Estimates from a network trained on simulations for known or invented materials

With ML-r2SCAN+U and HSE06, we obtain for triclinic As2CaCo2O8 in P-1 an ε_ionic of 8.

With ML-r²SCAN, we obtain for MgBe3Te4 in P-43m an ε_ionic of 1.9.

Calculations on monoclinic As2HgO6 in C2 with ML-r2SCAN and r2SCAN+rVV10 yield an ε_ionic of 7.

With ML-r2SCAN and r2SCAN+rVV10, we obtain for orthorhombic Ba6Cd3S15Tl6Y2 in Pnma an ε_ionic of 14.

With ML-r²SCAN, we obtain for Li18Nb3Bi3B2O15 in Cm an ε_ionic of 7.

With ML-r²SCAN, we obtain for trigonal HfHgO6Te in P312 an ε_ionic of 11.

With ML-PBEsol+U, we obtain for monoclinic Cu2O8Os3 in C2/m an ε_ionic of 4.5.

With ML-r2SCAN+U and HSE06, we obtain for tetragonal O4SiTc in I4_1md an ε_ionic of 11.

Calculations on orthorhombic CdLi2O2 in Pbcn with ML-r²SCAN yield an ε_ionic of 7.

With ML-r2SCAN+rVV10 and PBEsol+U, we obtain for tetragonal MnPo5Zn4 in I-4 an ε_ionic of 2.7.

Calculations on orthorhombic O10Po3Ra4 in Cmce with ML-PBEsol+U yield an ε_ionic of 49.

With ML-r²SCAN, we obtain for trigonal MgO6PtS in P-31c an ε_ionic of 4.6.